compound, space group, method, remark, result
tetragonal Ca1 Cu2 O6 Y2, I4/mmm, ML-r2SCAN+U, -, predicted E_gap 1.25 eV
monoclinic Ba2 Ca1 F8, C2/m, ML-r²SCAN, without LO-TO splitting, top zone-centre optical mode 432 cm-1
crystalline MoC deposited on a-ZrO2, -, ML-r²SCAN, a learned potential made the glass; this method failed a lab check, "effective gate work function φ_m,eff 4.04 eV"
monolayer InSe on Pb(100), -, ML-r2SCAN+rVV10, -, energy per unit area to separate the interface into unrelaxed slabs 0.30 J m⁻²